NiPdPtCu (space group I4̄m2) | ML-DFT-r2SCAN | density 13.4 g/cc
LaCu₂O₄Te (space group P3̄) | ML-DFT-r2SCAN | A^U 1.81
Ca₄Mg₂Au₅ (space group P2/m) | ML-DFT-r2SCAN | spectral reflectance R(λ) at 550 nm 66.1 %
Dy₃ZnCo₃O₁₀ (space group Immm) | ML-r2SCAN+U | phonon free energy at 298 K 41 meV/atom
Rb₂YSi₄O₁₀H (space group P2₁/m), neutral Rb vacancy (V_Rb), Rb-rich | ML-DFT-r2SCAN | change in net magnetic moment 1.00 μ_B
Pd₂SbGe₂ (space group C2/m) | ML-DFT-r2SCAN | volume-normalized absorption cross section of a small nanosphere in water (400–700 nm) 13.7 μm²/μm³
Ba2Ni5Fe4 (space group C2/m) | ML-DFT-r2SCAN | ε2 at 1 eV excluding the intraband (Drude) term 32.6
Ba₂(SiN₂)BrCl (space group Cm) | ML-r2SCAN+rVV10 | volume per atom 23.3 Å³ per atom
Al₅CN₄ (space group R3m) | ML-DFT-r2SCAN | cv at 298 K 0.762 J g⁻¹ K⁻¹
Rh₄Ni₃Al (space group I4/mmm) | ML-DFT-r2SCAN | reflectance at the dip 65.1 %
CuAgP4 (space group Pm) | ML-DFT-r2SCAN | phonon free energy at 298 K -2 meV/atom
YZr8N3 (space group P-31c) | ML-DFT-r2SCAN | volume-normalized absorption cross section of a small nanosphere in water (400–700 nm) 16.4 μm²/μm³